| compound | method | remark | Young's modulus [GPa] |
|---|---|---|---|
| a-Si–Y–O–N (28.2 at.% Si, 13.9 at.% Y, 19.1 at.% O and 38.8 at.% N) | ML-r²SCAN+rVV10 | a learned potential made the glass | 154 |